Neural-network predictions.

Calculations on a (110) slab of MgSO4 in No. 62 (from the bulk band edges) with ML-HSE yield an ionization energy of 9.53 eV. With ML-r2SCAN+rVV10 with HSE06 band edges, we obtain for InGaSb2 (001) [P-4m2] [zincblende (100)] with a Hf3Si2 (100) [P4/mbm] overlayer (remark: this method failed a lab check) an electron barrier height of 0.12 eV.